Machine-learning estimates, not calculations

compound, space group, case, theory, binding energy for Sn_In (q = +1) + vanadium_i (q = +1) + e⁻ ⇌ (Sn_In–vanadium_i) (q = +1) (energy released on pairing) [eV]
bixbyite In2O3, Ia-3, "Sn on In's site next to interstitial vanadium (V, which isn't a vacancy)", ML-estimated HSE, -0.28